To the reader: each result here is what a machine-learned model estimates the named functional would give, not a calculation or measurement. Some random noise has been added.

In the case of the Ni-on-Si substitution immediately neighbouring a single Ti atom replacing Si in silicon, the pair binding strength (energy by which the neutral pair lies below its separate neutral constituents) from estimated HSE06 is about 1.20 eV.
We consider the first-neighbour pair formed by interstitial C and F substituting for Ge in SiGe (F-43m) (remark: all defects neutral), for which the estimated HSE06 pairwise binding energy is 3.60 eV.
For silicon containing a single Co interstitial attached to a vacant site bordered by one Bi in substitutional positions (remark: all defects neutral), estimated HSE06 gives the incremental interstitial binding energy as 2.8 eV.
We consider silicon containing Cl at an interstitial site attached to a vacancy decorated with four Te on adjacent substitutional sites (remark: all defects neutral), for which the estimated HSE06 binding energy of the added interstitial is 0.6 eV.
For reference, the estimated HSE06 neutral-pair binding energy (positive when the pair is more stable than its separate neutral parts) for Bi substituting for Si directly beside the Mg-on-Si substitution in SiGe, ordered as zinc blende (the real alloy is random) is about 1.39 eV.
Question: For germanium containing C at an interstitial site and Na occupying one Ge site as nearest neighbours, what is the binding energy (drop in energy from two distant neutral defects to one neutral pair) in estimated HSE06? Answer: 3.4 eV.
